Estimates, from a fitted model

For each compound: ML-estimated volume per atom [Å³]; ML-estimated shear modulus [GPa]
Sr6Se5S is 29.8 30.5
KNdO12V4 is 14.80 25.1
BaC2MnP2O8 is 13.30 30.0
PIrPd is 13.97 69
P1 Ba5S4O16 is 14.89 25.0
ErTeNO7 is 13.40 28.8
ZnSrGeS4 is 23.6 22.4
La3AgSnS7 is 23.6 28.6
P2_12_12_1 Cd2C6N5H4Br3 is 15.79 6.4
Cu2K2P2O7F2 is 13.51 24.6
MnCa14S11 is 24.2 32.9
B2Pr3Rh13 is 15.48 69
YPrSe2O is 22.3 36.3
ZnCaC2N4 is 13.50 22.1
Sr10B3Br3O13 is 17.46 31.1
CrAgTe2 is 25.0 18.1